Machine-learning estimates, not calculations

crystal, theory, remark, work of separation [J m-2]
Sr₃V₂O₈(0001)/Sr₂Sn(100) junction, surrogate r2SCAN+rVV10, -, 1.24
Lu(101̄0)/LaZn₅(101̄0) junction, surrogate r2SCAN+rVV10, -, 3.03
Fm-3m Ir(111) on Fm-3m Na2S(110), surrogate r2SCAN+rVV10, this method failed a lab check: work of separation, 1.31
Re(101̄0)/La₂SiO₅(100) junction, surrogate r2SCAN+rVV10, this method failed a lab check: work of separation, 1.39
BiTi₈O₇(010)/SrCaGe(101) junction, surrogate r2SCAN+rVV10, this method failed a lab check: work of separation, 1.17
Pmmn RuB2(001) on Pm-3m FeRh(110), surrogate r2SCAN+rVV10, -, 3.91
Nb₆C₅(111̄)/Al(110) junction, surrogate r2SCAN+rVV10, -, 3.21
Te₂O₅(100)/GeSe(100) junction, surrogate r2SCAN+rVV10, -, 1.3
Ni₃Sn₄(001)/Ag(111) junction, surrogate r2SCAN+rVV10, -, 1.82
TiTe₂(0001)/AlP(100) junction, surrogate r2SCAN+rVV10, this method failed a lab check: work of separation, 0.37
NiB(010)/SrNbO₃(010) junction, surrogate r2SCAN+rVV10, -, 2.33
YGe(010)/TiTc(110) junction, surrogate r2SCAN+rVV10, -, 3.35
Tl(101̄0)/Mo(100) junction, surrogate r2SCAN+rVV10, -, 2.55
Cmcm ZrGe2(010) on P-43m Cu3NbS4(100), surrogate r2SCAN+rVV10, this method failed a lab check: work of separation, 1.5
Ir₃Si(110)/Ti(0001) junction, surrogate r2SCAN+rVV10, -, 6.7
CrB(111)/hexagonal Co(101̄0) junction, surrogate r2SCAN+rVV10, -, 4.35
HfB₁₂(100)/Ti₂O₃(011̄2) junction, surrogate r2SCAN+rVV10, -, 2.79
Pt(100)/Hf₂Ge(211) junction, surrogate r2SCAN+rVV10, -, 5.65
CoAl(110)/polar orthorhombic hafnia-structured HfO₂(110), surrogate r2SCAN+rVV10, this method failed a lab check: a work of adhesion's change between two substrates, 1.84
MgAl₂O₄(100)/Na₂Se(111) junction, surrogate r2SCAN+rVV10, -, 1.09
C2/m CuAl(11-2) on Fm-3m SnF3(110), surrogate r2SCAN+rVV10, this method failed a lab check: work of separation, 1.98
Pt(100)/Ni₃P(110) junction, surrogate r2SCAN+rVV10, -, 3.55
LaPb₃(100)/CaWO₄(101) junction, surrogate r2SCAN+rVV10, this method failed a lab check: work of separation, 0.83
ZnO₂H₂(010)/TeO₃(0001) junction, surrogate r2SCAN+rVV10, -, 1.74
Zr₅Al₃C(0001)/Ta(111) junction, surrogate r2SCAN+rVV10, -, 5.16
P63/mmc Nb2AlC(0001) on I41md NbAs(101), surrogate r2SCAN+rVV10, -, 4.16
LaOS(111)/PbClF(001) junction, surrogate r2SCAN+rVV10, -, 0.42
BaTe₂(112)/AlInP₂(112) [zincblende (110)] junction, surrogate r2SCAN+rVV10, -, 0.74
Fe₃Al(100)/monoclinic MoO₂(010) junction, surrogate r2SCAN+rVV10, -, 2.98
Y₅Si₃(0001)/MgCu₂(111) junction, surrogate r2SCAN+rVV10, -, 2.98
PbTe(110)/CdZnTe₂(100) [zincblende (110)] junction, surrogate r2SCAN+rVV10, -, 0.67
BaAg₅(0001)/MgNb₂O₆(100) junction, surrogate r2SCAN+rVV10, this method failed a lab check: work of separation, 1.81